Machine-learning estimates for possibly hypothetical materials (not first-principles results)

Cr2SeS2 in R-3m, (10-14) surface, from the bulk band edges
functional: ML-r2SCAN+rVV10
ionization energy: 5.7 eV

SrMgMn$_2$O$_6$ in #15, (201) face, from the bulk band edges
functional: ML-r2SCAN+U
ionization energy: 6.3 eV

Y3BPbO7 in P3221, (20-21) surface, from the bulk band edges
functional: ML-HSE
ionization energy: 6.1 eV

Sc$_2$SnTe$_2$S$_2$ in #11, (001) face, from the bulk band edges
functional: ML-r2SCAN+rVV10
ionization energy: 4.7 eV

CaSi$_2$Se$_5$ in #15, (100) face, from the bulk band edges
functional: ML-HSE
ionization energy: 6.3 eV

Sr3S4O11 in P-1, (10-1) surface, from the bulk band edges
functional: ML-HSE
ionization energy: 6.9 eV

LiBaScF$_6$ in #163, (11$\bar{2}$4) face, from the bulk band edges
functional: ML-r²SCAN
ionization energy: 9.1 eV

ordered AlSb$_{0.125}$P$_{0.875}$ in #216, (100) face, from the bulk band edges
functional: ML-r²SCAN
ionization energy: 5.6 eV